## ordered Mg$_{0.5}$Cd$_{0.5}$S (space group P$\bar{4}$m2, no. 115)
ML-r²SCANh results
static dielectric constant: 7.3

## HgB$_{2}$S$_{4}$ (space group Cc, no. 9)
ML-r²SCAN results
static dielectric constant: 12.3

## RaNaGaWF10 (space group Pnma)
ML-r²SCAN+U and HSE06 results
static dielectric constant: 7.9

## Ag7Sb9O25 (space group R3m)
ML-r²SCAN and HSE06 results
static dielectric constant: 14.3

## ordered Sr$_{0.5}$Ca$_{0.5}$SiN$_{2}$ (space group R$\bar{3}$m, no. 166)
ML-r²SCAN results
static dielectric constant: 13.8

## YZn$_{3}$Hf$_{3}$F$_{21}$ (space group P42$_{1}$2, no. 90)
ML-PBE0 results
static dielectric constant: 6.8

## Ca$_{2}$YFeO$_{5}$ (space group Cmc2$_{1}$, no. 36)
ML-r²SCAN results
static dielectric constant: 18.8

## CaNa$_{2}$SiS$_{4}$ (space group I222, no. 23)
ML-r²SCAN results
static dielectric constant: 12.7

## Li6HgCl8 (space group Fm-3m)
ML-r²SCAN+U and HSE06 results
static dielectric constant: 13.0

## Rh$_{2}$Ge$_{3}$O$_{9}$ (space group C2/c, no. 15)
ML-r²SCAN+rVV10 results
static dielectric constant: 12.8

## Sn₃ReMg₂NaBa₂O₁₄ (space group C2)
ML-r²SCAN results
static dielectric constant: 15.3

## CoCu$_{6}$B$_{2}$O$_{6}$ (space group P$\bar{6}$2m, no. 189)
ML-r²SCAN+U, with HSE06's ε∞ results
static dielectric constant: 8.6

## KScTi$_{2}$O$_{6}$ (space group R$\bar{3}$, no. 148)
ML-PBE0 results
static dielectric constant: 16.8

## Sc$_{2}$GaBO$_{6}$ (space group P2$_{1}$/c, no. 14)
ML-r²SCAN results
static dielectric constant: 18.8

## Cs2LiAlP2 (space group Ibam)
ML-r²SCAN and r²SCAN+rVV10 results
static dielectric constant: 10.7

## Li$_{8}$As$_{2}$Te (space group R$\bar{3}$m, no. 166)
ML-HSEsol results
static dielectric constant: 13.6

## MgB$_{4}$ON$_{4}$ (space group P3m1, no. 156)
ML-r²SCAN results
static dielectric constant: 8.8

## YMg$_{8}$BiTe$_{2}$S$_{9}$ (space group Pnma, no. 62)
ML-r²SCAN results
static dielectric constant: 18.6

## Na$_{4}$P$_{4}$O$_{8}$N$_{4}$H$_{4}$·4H$_{2}$O (space group P$\bar{1}$, no. 2)
ML-r²SCAN results
static dielectric constant: 5.20

## Ca$_{4}$ZrN$_{4}$ (space group P$\bar{1}$, no. 2)
ML-r²SCAN results
static dielectric constant: 14.6

## BaCo(PO$_{4}$)F (space group P2$_{1}$2$_{1}$2$_{1}$, no. 19)
ML-r²SCAN+U and HSE06 results
static dielectric constant: 9.8

## Tl2PdBr4 (space group P1)
ML-r²SCAN and r²SCAN+rVV10 results
static dielectric constant: 12.3

## Cs$_{2}$Cd$_{3}$Te$_{4}$ (space group P2/c, no. 13)
ML-r²SCAN and r²SCAN+rVV10 results
static dielectric constant: 10.6

## CaBiO$_{2}$F (space group Cmcm, no. 63)
ML-r²SCAN results
static dielectric constant: 17.1